Surrogate-model predictions

Crystal, Symmetry, System, Method, Result
AlN (aluminum nitride), -, Zn–O complex (Zn_Al–O_i), estimated HSE06, binding energy (positive if they attract) (Zn_Al(0) + O_i(+1) → Zn_Al–O_i(+1)) 0.66 eV
zircon (ZrSiO4), -, Mg–S complex (MgSi–SO), ML-predicted HSE06, binding energy (positive if they attract) (Mg_Si(-2) + S_O(+2) → Mg_Si–S_O(0)) 2.68 eV
Ge (germanium), -, N–Zn complex (NGe–ZnGe), ML-HSE06, binding energy (positive if they attract) (N_Ge(+1) + Zn_Ge(-2) → N_Ge–Zn_Ge(-1)) 1.41 eV
bixbyite indium oxide, "Ia-3, no. 206", Ba–Be complex (Ba_In–Be_i), ML-predicted HSE06, binding energy (positive if they attract) (between neutral defects) 2.95 eV
m-zirconia, -, F–K complex (FO–KZr), ML-predicted HSE06, binding energy (positive if they attract) (F_O(+1) + K_Zr(-1) → F_O–K_Zr(0)) 0.96 eV
monoclinic hafnium oxide, -, Se–Cr complex (Se_O–Cr_i), ML-estimated HSE06, binding energy (positive if they attract) (Se_O(0) + Cr_i(+1) → Se_O–Cr_i(+1)) 0.47 eV
zinc-blende ZnSe, F-43m, Y on Zn's site next to a vacancy of Se, ML-estimated HSE06, binding energy (positive if they attract) (Y_Zn(+1) + v_Se(-2) → Y_Zn–v_Se(-1)) 1.63 eV
monoclinic gallium oxide, -, B–N complex (BGa–NO), estimated HSE06, binding energy (positive if they attract) (B_Ga(0) + N_O(-1) → B_Ga–N_O(-1)) 0.02 eV
2H-tungsten diselenide, "P6_3/mmc, no. 194", I–H complex (I_Se–H_i), ML-estimated HSE06, binding energy (positive if they attract) (between neutral defects) 0.04 eV
Cu2O, Pn-3m, interstitial Cu next to interstitial Ni, estimated HSE06, binding energy (positive if they attract) (Cu_i(-1) + Ni_i(0) → Cu_i–Ni_i(-1)) 0.45 eV
hexagonal germanium dioxide, -, Fe–In complex (FeGe–InGe), ML-predicted HSE06, binding energy (positive if they attract) (Fe_Ge(0) + In_Ge(-1) → Fe_Ge–In_Ge(-1)) 0.29 eV
zinc blende ZnS, -, Al–Ta complex (AlZn–TaZn), surrogate HSE06, binding energy (positive if they attract) (between neutral defects) 0.85 eV
cubic boron arsenide, "F-43m, no. 216", Zr–vacancy complex (ZrB–VAs), ML-HSE06, binding energy (positive if they attract) (Zr_B(+1) + v_As(+1) → Zr_B–v_As(+2)) 1.1 eV
GaN (gallium nitride), -, interstitial F next to interstitial vanadium, ML-predicted HSE06, binding energy (positive if they attract) (between neutral defects) 3.31 eV
GaAs (gallium arsenide), -, Sr–vacancy complex (SrGa–VAs), estimated HSE06, binding energy (positive if they attract) (Sr_Ga(-1) + v_As(+1) → Sr_Ga–v_As(0)) 1.53 eV
θ-Al2O3, C2/m, In on Al's site next to Mo on Al's site, ML-HSE06, binding energy (positive if they attract) (In_Al(0) + Mo_Al(+3) → In_Al–Mo_Al(+3)) -0.06 eV
β-silicon carbide, -, Cl–Sb complex (ClC–SbSi), ML-predicted HSE06, binding energy (positive if they attract) (Cl_C(+1) + Sb_Si(+1) → Cl_C–Sb_Si(+2)) 0.15 eV
ZnTe (zinc telluride), -, vacancy–Li complex (V_Te–Li_i), ML-HSE06, binding energy (positive if they attract) (Fermi level at mid-gap) 0.42 eV
HfSiO4 (hafnium silicate), "I4_1/amd, no. 141", Mn–W complex (MnHf–WSi), estimated HSE06, binding energy (positive if they attract) (Mn_Hf(-2) + W_Si(-1) → Mn_Hf–W_Si(-3)) 0.26 eV
CdTe (cadmium telluride), -, I–Ni complex (I_Te–Ni_i), ML-estimated HSE06, binding energy (positive if they attract) (Fermi level at mid-gap) 0.11 eV
h-BN, P63/mmc, C on N's site next to Ca on B's site, ML-HSE06, binding energy (positive if they attract) (C_N(0) + Ca_B(-1) → C_N–Ca_B(-1)) 0.37 eV
zinc-blende InP, F-43m, Fe on In's site next to interstitial Cr, ML-HSE06, binding energy (positive if they attract) (Fe_In(-1) + Cr_i(+1) → Fe_In–Cr_i(0)) 0.84 eV
rhombohedral lanthanum aluminate, "R-3c, no. 167", B–Hf complex (BLa–HfAl), ML-predicted HSE06, binding energy (positive if they attract) (B_La(-3) + Hf_Al(+1) → B_La–Hf_Al(-2)) 1.15 eV
GaP (gallium phosphide), -, Al–F complex (AlGa–FP), estimated HSE06, binding energy (positive if they attract) (Al_Ga(0) + F_P(0) → Al_Ga–F_P(0)) 0.54 eV